ML-HSE06 + SOC predicts that a Ga<sub>0.3125</sub>In<sub>0.6875</sub>As/gallium antimonide heterostructure on GaSb(001) (remark: this method failed a lab check) has a band offset VBM(In<sub>0.6875</sub>Ga<sub>0.3125</sub>As) − VBM(GaSb) of -0.45 eV.
ML-HSE06 + SOC predicts that an In<sub>0.1875</sub>Al<sub>0.3125</sub>Ga<sub>0.5</sub>As/Al<sub>0.625</sub>In<sub>0.375</sub>As heterostructure on InP(001) (remark: this method failed a lab check) has a band offset VBM(In<sub>0.1875</sub>Al<sub>0.3125</sub>Ga<sub>0.5</sub>As) − VBM(In<sub>0.375</sub>Al<sub>0.625</sub>As) of 0.24 eV.
ML-HSE06 + SOC predicts that AlP/MgS0.25Se0.75 on Al0.5625Ga0.4375As(001) (remark: this method failed a lab check) has a band offset VBM(AlP) − VBM(MgS<sub>0.25</sub>Se<sub>0.75</sub>) of 1.11 eV.
ML-HSE06 + SOC gives GaAs0.25P0.4375Sb0.3125/Zn0.1875Mg0.8125S on GaAs(110) (remark: this method failed a lab check) a band offset VBM(GaAs<sub>0.25</sub>P<sub>0.4375</sub>Sb<sub>0.3125</sub>) − VBM(Zn<sub>0.1875</sub>Mg<sub>0.8125</sub>S) of 2.50 eV.